According to ML-DFT (r2SCAN), O<sub>24</sub>Si<sub>5</sub>Zn<sub>12</sub>Zr in P1 (temp. 300 K) has an isotopically pure lattice thermal conductivity of 5.7 W m⁻¹ K⁻¹. According to ML-r²SCAN+U, Ba6Mn5Ge4S8O12 in P21/c (at 300 K) has an isotopically pure lattice thermal conductivity of 1.09 W m⁻¹ K⁻¹. At the ML-DFT (r2SCAN) level, O<sub>8</sub>ScTlV<sub>2</sub> in C2/c (temp. 300 K) shows an isotopically pure lattice thermal conductivity of 2.52 W m⁻¹ K⁻¹. At the ML-DFT (r2SCAN) level, CuMgAlO3 in R3m (temperature: 300) shows an isotope-pure κ<sub>ph</sub> at T = 300 K, averaged over directions (BTE, r2SCAN) of 42 W m⁻¹ K⁻¹. At the ML-DFT (r2SCAN) level, MgAl2SnO6 in R3 shows an isotope-pure κ<sub>ph</sub> at T = 300 K, averaged over directions (BTE, r2SCAN) of 14.9 W m⁻¹ K⁻¹. According to ML-r²SCAN+rVV10, Fe<sub>2</sub>Se<sub>3</sub>Te in Cc has an isotope-pure κ<sub>ph</sub> at T = 300 K, averaged over directions (BTE, r2SCAN) of 3.3 W m⁻¹ K⁻¹. According to ML-DFT (r2SCAN), Ba<sub>2</sub>O<sub>8</sub>Ti<sub>3</sub> in C2/m (temp. 300 K) has an isotopically pure lattice thermal conductivity of 1.99 W m⁻¹ K⁻¹. According to ML-DFT (r2SCAN), CeN<sub>2</sub>Ra in P6<sub>3</sub>/mmc (temp. 300 K) has an isotopically pure lattice thermal conductivity of 3.16 W m⁻¹ K⁻¹. According to ML-r²SCAN+rVV10, Ca3BeTe4 in P-43m has an isotope-pure κ<sub>ph</sub> at T = 300 K, averaged over directions (BTE, r2SCAN) of 1.82 W m⁻¹ K⁻¹. According to ML-DFT (r2SCAN), AgAuK<sub>4</sub>P<sub>2</sub> in C2/m (temperature: 300) has an isotope-pure κ<sub>ph</sub> at T = 300 K, averaged over directions (BTE, r2SCAN) of 1.20 W m⁻¹ K⁻¹. At the ML-r²SCAN+rVV10 level, CdSSeZn in Pca2<sub>1</sub> (temperature: 300) shows an isotope-pure κ<sub>ph</sub> at T = 300 K, averaged over directions (BTE, r2SCAN) of 6.6 W m⁻¹ K⁻¹. At the ML-DFT (r2SCAN) level, TlMnAs3S6 in P31c (at 300 K) shows an isotopically pure lattice thermal conductivity of 0.65 W m⁻¹ K⁻¹. According to ML-DFT (r2SCAN), Cu4TiTe4 in P-43m (temperature: 300) has an isotope-pure κ<sub>ph</sub> at T = 300 K, averaged over directions (BTE, r2SCAN) of 4.5 W m⁻¹ K⁻¹. At the ML-r²SCAN+rVV10 level, Ca<sub>3</sub>P<sub>8</sub>Pa<sub>2</sub>SrY<sub>2</sub> in P2/m shows an isotope-pure κ<sub>ph</sub> at T = 300 K, averaged over directions (BTE, r2SCAN) of 7.9 W m⁻¹ K⁻¹. According to ML-r²SCAN+U, O<sub>12</sub>PoRa<sub>2</sub>Sr<sub>4</sub>Tc<sub>2</sub> in P2<sub>1</sub>/c (temp. 300 K) has an isotopically pure lattice thermal conductivity of 1.34 W m⁻¹ K⁻¹. At the ML-r²SCAN+rVV10 level, BiOSe<sub>2</sub>Y in P4/nmm (temp. 300 K) shows an isotopically pure lattice thermal conductivity of 3.6 W m⁻¹ K⁻¹. According to ML-DFT (r2SCAN), Ca<sub>2</sub>In<sub>2</sub>N<sub>6</sub>Na<sub>4</sub>Sn in C2/m (temperature: 300) has an isotope-pure κ<sub>ph</sub> at T = 300 K, averaged over directions (BTE, r2SCAN) of 5.3 W m⁻¹ K⁻¹. According to ML-DFT (r2SCAN), InNd3O6 in Cmc21 has an isotope-pure κ<sub>ph</sub> at T = 300 K, averaged over directions (BTE, r2SCAN) of 4.1 W m⁻¹ K⁻¹. According to ML-r²SCAN+rVV10, AgSbO3 in R-3 has an isotope-pure κ<sub>ph</sub> at T = 300 K, averaged over directions (BTE, r2SCAN) of 2.58 W m⁻¹ K⁻¹. According to ML-DFT (r2SCAN), AlFeO<sub>6</sub>Zn<sub>3</sub> in C2/c has an isotope-pure κ<sub>ph</sub> at T = 300 K, averaged over directions (BTE, r2SCAN) of 18.4 W m⁻¹ K⁻¹. According to ML-r²SCAN+rVV10, Ba<sub>2</sub>HgMn<sub>2</sub>Se<sub>6</sub>Zn in P3m1 (temp. 300 K) has an isotopically pure lattice thermal conductivity of 0.82 W m⁻¹ K⁻¹. At the ML-r²SCAN+U level, BHO<sub>9</sub>P<sub>2</sub>RbV in P-1 (temp. 300 K) shows an isotopically pure lattice thermal conductivity of 2.32 W m⁻¹ K⁻¹. At the ML-r²SCAN+rVV10 level, AsGa<sub>5</sub>P<sub>4</sub> in I-4 (temperature: 300) shows an isotope-pure κ<sub>ph</sub> at T = 300 K, averaged over directions (BTE, r2SCAN) of 56 W m⁻¹ K⁻¹. According to ML-r²SCAN+U, Au<sub>2</sub>NiO<sub>4</sub> in I4/mmm (temp. 300 K) has an isotopically pure lattice thermal conductivity of 17.2 W m⁻¹ K⁻¹.